BaGeHf3O9 (space group P-6c2) was studied in ML-r2SCAN, where its maximum thickness-mode electromechanical coupling coefficient k_t² equals 0.28 %.
Within ML-HSE06, GeSb(PO4)3 (space group R-3) is found to have an electronic contribution to the polarizability of 18.5 Å³ per formula unit.
Within ML-r2SCAN+rVV10, BaCaY2Si3Ni (space group Pn-3m) is found to have an Im ε_inter at ħω = 2 eV of 14.8.
Within ML-r2SCAN + SOC, K2SrCeS4 (space group P2/m) is found to have a SOC-induced spin-splitting parameter α (conduction band) of 0.0000 eV Å.
BeZrIr2Bi2 (space group I-42d) was studied in ML-r2SCAN shifted to the HSE06 gap, where its refractive index at 589 nm (E ⊥ c) equals 4.90.
Li2Fe(SO4)2 (space group P21/c) was studied in ML-r2SCAN+U, where its phonon free energy at 200 K equals 83.4 meV/atom.
Bi7GaGe8Te20 (space group P3m1) was studied in ML-r2SCAN+rVV10, where its estimated rate of change of the minimum vertical gap with the natural logarithm of volume equals 3.04 eV.
Within ML-r2SCAN+rVV10, the orthorhombic NiSi(001)/hexagonal Pr(0001) interface is found to have a minimum interfacial distance of 2.73 Å.
Li2TaNbPbO5 (space group P1) was studied in ML-r2SCAN+rVV10, where its energy offset between the first and second valence bands equals 1.243 eV.
Ca2La3Mg10Zr5Ag12Au8 (space group P1) was studied in ML-r2SCAN, where its Im ε_inter at ħω = 2 eV equals 15.5.
Within ML-r2SCAN shifted to the HSE06 gap, Sr3Mg6Mn2Br8 (space group C2/m) is found to have a 589 nm refractive index of 2.31.
CoSO4 (space group P3121) was studied in ML-r2SCAN+U shifted to the HSE06 gap, where its refractive index along the c axis at 589 nm equals 1.64.
Lu2ZrAg (space group P4/mmm) was studied in ML-r2SCAN, where its reflectance at a wavelength of 650 nm equals 60.8 %.
Within ML-r2SCAN, Te2Se3SO12 (space group Cc) is found to have a longitudinal sound velocity of 3.44 km/s.
ordered Ba0.5Sr1.5ScInTe1.25Se3.75 (space group C2/c) was studied in ML-r2SCAN + SOC, where its r2SCAN+SOC band gap equals 1.44 eV.
Within ML-r2SCAN, Ge5Cu6Ga (space group Immm) is found to have an unscreened plasma energy of the conduction electrons of 7.58 eV.